A fitted model's guesses (not first-principles results)

Calculations on the (110) face of Hf4 N15 Zr8 (No. 216) with ML-r2SCAN yield a work function of 3.1 eV. Calculations on a Fm-3m RbF(100)/Pnma LaYO₃(100) junction with ML-r2SCAN+rVV10 with HSE06 band edges yield a valence offset (film less substrate) of -3.2 eV. Calculations on Cu1 F5 Ni1 (No. 71) with ML-r2SCAN+U yield a hole mass of 3.1 m_e. With ML-r2SCAN+rVV10 with HSE06 band edges, we obtain for P-3m1 MgBr₂(0001) covered by R-3m HgIn(10-14) (remark: this method failed a lab check) an electron barrier of 1.3 eV.